Ho3Sc2H15 in P-3c1 | ML-DFT (r2SCAN) | theoretical minimum κ_L 1.55 W m-1 K-1
NaIn3Cr2O8(OH)6 in R-3m, #166 | ML-DFT (r2SCAN) | theoretical minimum κ_L 1.08 W m-1 K-1
S2SiP in Cmcm, #63 | ML-r²SCAN+rVV10 | theoretical minimum κ_L 0.639 W m-1 K-1
Li2SnI2Cl2 in I4/mmm, #139 | ML-r²SCAN+rVV10 | theoretical minimum κ_L 0.388 W m-1 K-1